compound & symmetry & theory & estimated band gap [eV] \\
\hline
Cd15BeSnSi15As24P8 & P1 & ML-r²SCANh & 1.8 \\
KTlCO3 & P-3m1 & ML-r²SCAN+rVV10 & 3.2 \\
LiAlTi2P2O8 & C2221 & ML-r²SCAN+U & 1.7 \\
Cs2PaTe3O12 & R-3c & ML-DFT (r2SCAN) & 0.0 \\